Estimates, from a fitted model

# ML-estimated band gap [eV]; ML-estimated Debye temperature Θ_D [K]; ML-estimated coefficient of linear thermal expansion [10⁻⁶ K⁻¹]; ML-estimated total thermal conductivity [W/(m K)]; ML-estimated volume modulus [gigapascals]
Ge0.8Te0.2O2: 4.3 370 9.3 2.9 59
orthorhombic K2ZnTe1.88O0.12 (Ibam): 2.8 161 27.7 0.9 19.7
Nd1.7La0.3BaNiO5: 2.3 346 12.2 2.0 118
ZnMoSe4: 1.4 194 13.3 2.6 26.7
Cs3BaCeIO8: 3.0 252 18.2 1.0 56
Ca3In2N4: 1.8 426 11.2 5.2 101
Tl5SbSe4: 0.74 115 20.9 0.34 22.7
NiW0.7S0.3O4: 3.0 427 9.5 3.5 118
GdV2BiSe8: 0.54 189 12.1 0.9 44.6
Li2Be2Ag4O5: 2.3 284 13.2 2.4 86
NaYb(Mo2O5)2: 0.9 446 9.3 3.9 152
I4/mmm CuBiBrO2: 1.7 214 14.4 1.8 49.6
rhombohedral Li0.32Bi2Se0.6S2.4 (R-3m): 0.73 190 16.3 0.67 46.2
La3Si2Br0.75Cl2.25O7: 6.3 366 11.8 2.3 90
Cd0.16Hg0.84Ga2Se4: 1.9 208 9.2 1.3 40.7
Rb12Ba3Fe6Co2O21: 2.0 274 16.7 1.4 54
Be0.5Mo0.5Br2: 2.9 144 23.9 2.3 14.9
K0.4Rb0.6SbP2S6: 2.8 202 19.9 0.9 18.7
Gd4GaSmS9: 2.5 279 12.7 0.9 76
Ba2CeIrO6: 1.0 323 8.3 2.6 147
Bi2O2.97S0.03: 2.9 226 14.4 1.1 56
Sn0.1Ba0.9Te: 2.3 167 16.0 1.2 32.6
Ag3As0.22Sb0.78S3: 2.0 131 17.1 0.27 28.3
triclinic WTe2O7 (P-1): 3.4 265 12.9 1.8 43.1
Cs6Br4O: 3.4 116 35.0 0.48 14.8
NaBiSeO: 1.1 213 21.1 0.9 49.1
VAg0.94K0.06HgO4: 2.4 216 11.7 1.0 75
ZnSe0.97S0.03O4: 4.4 380 11.3 3.2 68
Na0.2K0.8H3Se2O6: 4.8 274 32.1 1.1 21.3
Ca2Sb2Se3O2: 1.4 223 18.0 1.3 44.1
BaPrCuS2.85Se0.15: 2.1 267 14.1 1.0 56
SrY2CoO5: 2.3 429 11.6 2.3 136